Estimated by a model fitted to DFT

formula  space group  system  functional  association energy for Hf_i^•••• + vanadium_i^•• -> (Hf_i-vanadium_i)^•••••• (positive if bound) [eV]
monoclinic HfO2  P21/c  interstitial Hf next to interstitial vanadium (V, which isn't a vacancy)  ML-HSE06  -1.25